Machine-learning estimates, not calculations

With ML-predicted HSE06, we obtain for the N(i)–Co(i) pair in ferroelectric orthorhombic hafnium oxide (remark: shallow levels aren't counted) a transition level (3+/4+) above Ev of 1.55 eV. With surrogate HSE06, we obtain for the Cl(O)–B(Ge) pair in rutile germanium dioxide (remark: shallow levels aren't counted) a donor level (0/+) above Ev of 0.13 eV. With ML-HSE06, we obtain for the F(i)–Ti(Al) pair in α-alumina (remark: shallow levels aren't counted) a double donor level (+/2+) above Ev of 0.21 eV. With ML-predicted HSE06, we obtain for the Sb(Zr)–La(Zr) pair in m-zirconia (remark: shallow levels aren't counted) a donor level (0/+) above Ev of 0.66 eV. Calculations on the Cr(i)–Se(C) pair in carbon (No. 227) with ML-estimated HSE06 (remark: shallow levels aren't counted) yield a double donor level (+/2+) above Ev of 1.94 eV. With surrogate HSE06, we obtain for the Nb(Sn)–Fe(Sn) pair in rutile tin dioxide (No. 136) (remark: shallow levels aren't counted) a double donor level (+/2+) above Ev of 0.57 eV. Calculations on the Na(Si)–C(Si) pair in β-silicon nitride with surrogate HSE06 (remark: shallow levels aren't counted) yield a triple acceptor level (3-/2-) above Ev of 2.77 eV. With surrogate HSE06, we obtain for the Mn(i)–Hf(In) pair in bixbyite indium oxide (remark: shallow levels aren't counted) a double donor level (+/2+) above Ev of 2.16 eV. Calculations on the I(N)–Fe(Al) pair in wurtzite aluminum nitride (No. 186) with ML-HSE06 (remark: shallow levels aren't counted) yield an acceptor ionization energy (-/0) of 4.95 eV. Calculations on the F(i)–Ag(Si) pair in c-silicon with ML-HSE06 (remark: shallow levels aren't counted) yield an acceptor ionization energy (-/0) of 0.84 eV. With ML-HSE06, we obtain for the H(i)–Ta(Zr) pair in ordered Hf0.5Zr0.5O2 (No. 7) (modeled as an ordered alloy) (remark: shallow levels aren't counted) a triple acceptor level (3-/2-) above Ev of 5.31 eV. Calculations on B on La's site next to Mg on La's site in hexagonal La2O3 (P-3m1) with ML-HSE06 (remark: shallow levels aren't counted) yield a transition level (-/+) above Ev of 1 eV.